1. ZnGeP2(110) [I-42d] covered by Zr(0001) [P63/mmc]: ML-r2SCAN+rVV10 with HSE06 band edges (remark: this method failed a lab check) electron barrier 0.93 eV
2. K2CoCl2F4 in C2/m: ML-r2SCAN+U+rVV10 mean electron mass 10.6 electron masses
3. monoclinic Ga2NiSeS3(1 0 0) surface in No. 10, from the bulk band edges: ML-HSE06 ionization potential 6.15 eV
4. LiCo(SO4)F in P-1: ML-r2SCAN+U shear modulus 32.7 GPa
5. triclinic K2PNbO4 in No. 2: ML-r2SCAN+rVV10 shear modulus 20.7 GPa
6. Sc4SnGeO10 in C2/c: ML-r2SCAN, quasi-harmonic to first order mean linear thermal expansion at 300 K by r2SCAN 5.3 10⁻⁶/K
7. monoclinic Ba3Nb2O2S6 in No. 12: ML-G0W0 with spin-orbit coupling predicted band gap 2.39 eV
8. NiCrHfS4 in Imma: ML-r2SCAN shear modulus 38.7 GPa
9. orthorhombic BaGeO3 in No. 62, neutral vacant O site, O-rich limit: ML-r2SCAN defect formation energy 3.57 eV
10. tetragonal Ta4NbO4 in No. 87, neutral vacant Ta site, Ta-rich limit: ML-r2SCAN defect formation energy 1.49 eV
11. orthorhombic Rh2O3 in No. 60, H at an interstitial site: ML-r2SCAN with HSE06 band edges (remark: further charges may be stable) transition level above valence band (+1/0) 2.07 eV
12. amorphous N0.2Si0.8O2/GaP insulator-semiconductor interface: ML-r2SCAN with hybrid band edges (remark: a learned potential made the glass; this method failed a lab check) electron barrier 3.07 eV